Estimates, from a fitted model

Columns: ML-estimated H_V [HV]; ML-estimated Debye characteristic temperature [K]; ML-estimated bulk modulus [gigapascals]
CsLu2Cu3S5: 300, 250, 58
Hf4SiC3: 797, 470, 203
Na0.99Rb0.01Br: 13.8, 220, 20.4
Mg2AlCr2 (Cmmm): 276, 440, 77
CrFeCuNi (#216): 225, 400, 148
YNb3: 246, 210, 122
Ti4.9I0.02Si2.768Mg0.312: 1188, 550, 131
Pd4Se5: 228, 210, 69
Ag0.96Sb0.04: 182, 220, 101
TiIrIn: 588, 260, 162
Hf0.93Zr0.07B2 (#191): 2082, 720, 256
Ir11Si8: 1483, 340, 265
Ni4ZnBi2: 344, 210, 106
Y0.5Ho0.5 (#194): 48.3, 200, 40.8
BaCeRbS3: 178, 220, 35.3
NbSe0.89S1.11: 347, 240, 47.3